Estimated by a model fitted to DFT

zinc-blende GaAs (F-43m), Ge on Ga's site next to interstitial H; ML-HSE (remark: shallow levels aren't counted); (2+/0) thermodynamic transition level below the conduction band edge: 0.98 eV